Estimated by a model fitted to DFT

surrogate HSE gives a bromine–oxygen defect pair (Br_O–Oᵢ) in c-In₂O₃ (remark: shallow levels aren't counted) a trap level Et − Ev (3+/2+) of 0.36 eV.